Surrogate-model predictions

Calculations on the -3 state of vacancy-mediated W_Sn (V_Sn partner) in SnO2 (rutile) with ML-r2SCAN yield an activation energy for migration of 3.7 eV.
Calculations on interstitial Be atoms [0] in WS2 [P63/mmc] (bulk 2H) with estimated HSE06 yield a migration barrier of 0.85 eV.